Approximate values from a learned model for real and hypothetical materials

When ZrVCr$_{4}$ (space group P$\bar{3}$m1) is calculated with ML-GGA-PBEsol, the formation energy is 0.00 eV per atom.